Estimates, from a fitted model

Columns: ML-estimated band gap [electronvolts]; ML-estimated hardness [HV]
SrNd2Ti3S10, 0.93, 301
Cu0.88Al0.9Se2.12 (space group I-42d), 2.56, 316
TlCr0.6Ga0.4S2 (space group R3m), 1.48, 144
SiGe2, 1.01, 859
Be3P2O8, 8.37, 816
HfGd9Ga3PbS21, 2.42, 385
Li2SnCl6, 4.47, 82
Co0.06Pd0.94O, 0.88, 653
Ba3La2P4S16, 3.57, 225
NaInS1.88Se0.12, 2.85, 151
Sr0.06Pr2Eu0.94S4, 1.68, 304
ReTeSe, 0.80, 406
Ba2GeS2Se2, 2.67, 197
Dy2Zr2O7, 4.77, 1279
B0.85Al0.15As, 1.78, 1592
Mo0.3W0.7S2, 2.05, 676
Na0.87Cu0.13In5S8, 2.02, 245
Cd2GeTe4, 0.96, 176
Y0.1Zn0.9O, 3.25, 565
La2V2BrO9, 3.39, 482
AgAlGeTe3.68Se0.32, 0.91, 230
RbGaO2, 4.88, 423
Mo3W2Se7Br10, 1.15, 159
Al3SiS6I, 3.79, 261